Machine-learning estimates for real and hypothetical materials (not calculations)

formula, space group, theory, gap to the next-higher conduction band in the same spin channel [eV]
CaMnBe3Te5, "P2_1, No. 4", ML-r2SCAN+rVV10, 0.04
Rb5Al2Cr3Te10, R3m, ML-r2SCAN+rVV10, 0.09
KIrO2, P21/c, ML-DFT (r2SCAN), 0.02
MgNiBr4, "R-3m, No. 166", ML-r2SCAN+U+rVV10, 0.03
KNpH2Cl8, "P-1, No. 2", ML-r2SCAN+rVV10, 0.07
Ni2Pu3(SeO3)6, "P2_1/c, No. 14", ML-r2SCAN+U, 0.01
Fr2NaMnH6, "P-3m1, No. 164", ML-DFT (r2SCAN), 0.19
SrTcNi6WO12, "P-1, No. 2", ML-r2SCAN+U, 0.06